# Learned estimates of DFT results for known or invented materials (not simulated directly)

Ni₁₅CuAlMgYb₄ [F-43m]
functional: ML-r²SCAN
550 nm reflectance: 61.2 %